Machine-learning estimates, not calculations

Li on Ga's site next to interstitial O in wurtzite GaN was studied in ML-predicted HSE06 (remark: shallow levels aren't counted), where its location of ε(+2/+1) above the valence band edge equals 0.02 eV. The Mo_Y substitutional defect next to Al on the Y sublattice in bixbyite Y2O3 was studied in surrogate HSE06 (remark: shallow levels aren't counted), where its location of ε(+1/0) above the valence band edge equals 4.03 eV. Within surrogate HSE06, the Co_i-Cr_i pair in Si2N2O in Cmc21 (remark: shallow levels aren't counted) is found to have an energy of the +1/0 transition above the valence band top of 4.6 eV. Within ML-predicted HSE06, Co at an interstitial site immediately neighbouring a single Cu interstitial in diamond cubic Si in Fd-3m (remark: shallow levels aren't counted) is found to have a thermodynamic +2/+1 level above the valence band of 0.55 eV. Within ML-predicted HSE06, one Pt atom in place of a host Ge atom paired with As occupying one Si site at nearest-neighbour distance in SiGe, ordered as zinc blende (the real alloy is random) (remark: shallow levels aren't counted) is found to have a transition level for +1/0 relative to the VBM of 0.34 eV. Within estimated HSE06, the 1NN complex of substitutional I on the O site with a single W atom replacing Al in alpha-Al2O3 in R-3c (remark: shallow levels aren't counted) is found to have a -2/-3 level, VBM-referenced of 7.87 eV. Substitutional La on the Sn sublattice paired with a Ni_i interstitial in rutile SnO2 in P42/mnm was studied in ML-HSE06 (remark: shallow levels aren't counted), where its E(+2/+1) − E_VBM equals 0.5 eV. Within surrogate HSE06, the 1NN complex of a single Cd atom replacing In with a single Si atom replacing In in bixbyite In2O3 in Ia-3 (remark: shallow levels aren't counted) is found to have a position of the +2/+1 level above the VBM of 0.3 eV. Se on N's site next to interstitial C in β-Si3N4 was studied in surrogate HSE06 (remark: shallow levels aren't counted), where its E(0/-1) − E_VBM equals 3.04 eV. Within ML-HSE06, a Cd atom occupying an Al site next to a missing Al atom in zinc-blende AlAs (remark: shallow levels aren't counted) is found to have a position of the -1/-2 level above the VBM of 1 eV. Within estimated HSE06, the 1NN complex of Li at an interstitial site with Si at a site normally held by C in C in Fd-3m (remark: shallow levels aren't counted) is found to have a transition level above valence band (0/-1) of 4.41 eV. Within ML-HSE06, the La_Hf-S_O complex in polar orthorhombic HfO2 in Pca21 (remark: shallow levels aren't counted) is found to have a thermodynamic +1/-1 level above the valence band of 2.27 eV.